Learned estimates of DFT results for materials that may not exist

When La4ScP4AuS14 (space group P21) is calculated with ML-HSE, the electronic polarisability is 72 Å³ per formula unit.